# Properties predicted by machine learning for real and hypothetical materials

| Crystal | Space group | Method | Remark | Result |
|---|---|---|---|---|
| Be2CuPt3 | Pm-3m | ML-r2SCAN | - | average linear thermal expansivity at T = 300 K 10.1 ppm/K |
| cubic SrO (100)/monoclinic Zn2V2O7 (021) interface | - | ML-r2SCAN+rVV10 with HSE06 band edges | - | barrier height for holes going from the film to the substrate 2.21 eV |
| Ga3LuO6 | R-3 | ML-r2SCAN, with HSE06's ε∞ | - | static ε_r 15.7 |
| Ti-Hf-Ba-Si-O glass (cation ratio Ti:Hf:Ba:Si = 74:13:7:6) | - | ML-r2SCAN+rVV10 | a learned potential made the glass | formation energy relative to the pure elements -3.37 eV per atom |